{"formula": "NdZnAlGe2", "sg": "P3m1", "xc": "ML-r²SCAN", "shear modulus G [GPa]": 42.4}
{"formula": "ruthenium diselenide", "sg": "Pa-3, no. 205", "xc": "ML-r²SCAN", "shear modulus G [GPa]": 106}
{"formula": "Ba3ScTh2O9", "sg": "P-3m1", "xc": "ML-r²SCAN", "shear modulus G [GPa]": 61}
{"formula": "Y5Ni2In4", "sg": "Pbam, no. 55", "xc": "ML-r²SCAN", "shear modulus G [GPa]": 38.7}
{"formula": "La4IrAsSe2", "sg": "P2/m, no. 10", "xc": "ML-r²SCAN+rVV10", "shear modulus G [GPa]": 32.6}
{"formula": "RaSr2Gd2BeO7", "sg": "P2/c, no. 13", "xc": "ML-r²SCAN", "shear modulus G [GPa]": 58}
{"formula": "NdNiO2", "sg": "P4/mmm", "xc": "ML-r²SCAN", "shear modulus G [GPa]": 82}
{"formula": "AlGeSbO6", "sg": "Pmn2_1, no. 31", "xc": "ML-r²SCAN", "shear modulus G [GPa]": 139}